# A fitted model's guesses for materials that may not exist (not simulated directly)

Q: What does ML-r2SCAN give for a neutral yttrium vacancy in Y₁₀RuAg₃ [P6₃/mmc] (Y-rich limit)?
A: The formation energy E_f is 1.73 eV.

Task: estimate the ML-r2SCAN+rVV10 result for a neutral nickel vacancy in HfNiP [Pnma] (Ni-rich limit).
Answer: formation energy E_f 1.02 eV

Task: estimate the ML-r2SCAN+U result for a neutral nickel vacancy in BiNi₂BV₂O₁₀ [P2₁/m] (Ni-rich limit).
Answer: formation energy E_f 5.18 eV

Task: estimate the ML-r2SCAN result for a neutral calcium vacancy in CaIn₂Pb₉ [R3̄m] (Ca-rich limit).
Answer: formation energy E_f 2.03 eV